Surrogate-model predictions

## Ibam V6Si5(110) on P4/mmm NbIr(101)
surrogate r²SCAN+rVV10 results
work per unit area to separate the interface into two free surfaces: 4.37 J/m^2

## Im-3m Cr(100) on Fm-3m SrCl2(111)
surrogate r²SCAN+rVV10 results
remark: this method failed a lab check: work of separation
work per unit area to separate the interface into two free surfaces: 0.38 J/m^2